Machine-learning estimates for materials that may not exist (not first-principles results)

Calculations on VNi3(112) on top of Sb(0001) with ML-r2SCAN+rVV10 (remark: this method failed a lab check) yield an interface separation energy of 1.9 J m⁻². With ML-r²SCAN, we obtain for the interface between crystalline PdAl and a-SiO2 (remark: a learned potential made the glass; this method failed a lab check) a metal gate effective work function of 4.3 eV. With ML-r2SCAN+rVV10 with HSE06 band edges, we obtain for N on Se's site in LiInSe2 (Pna21) (remark: further charges may be stable) an acceptor level (0/−) above Ev of 0.9 eV. With ML-HSE, we obtain for P substituting for S in niobium trisulfide (P-1, triclinic) (remark: further charges may be stable) an acceptor level (0/−) above Ev of 0.9 eV. With ML-r²SCAN, we obtain for the interface between largely disordered AgPb and a-HfSiO4 (remark: a learned potential made the glass; this method failed a lab check) a metal gate effective work function of 4.2 eV. With ML-r²SCAN, we obtain for CsRbGeO2S (C2/m) a shear elastic modulus of 10 GPa. Calculations on a (111)-oriented surface of Bi6 Ru7 Th4 (Im-3m, cubic) with ML-r²SCAN yield a surface energy σ of 1.0 J m⁻². With ML-r2SCAN with HSE06 band edges, we obtain for RhAs on a GaN(000-1) substrate (remark: this method failed a lab check) a barrier height ΦBn of 1.5 eV.